formula, space group, case, theory, ionization energy [eV]
Si3CO4, "Cmcm, #63", "(023) surface plane, from the bulk band edges", ML-r2SCAN meta-GGA, 7.6